# A fitted model's guesses

Tl₉YTe₆ (I4/m)
functional: ML-r²SCAN+rVV10 and PBEsol
low-frequency dielectric constant: 55.1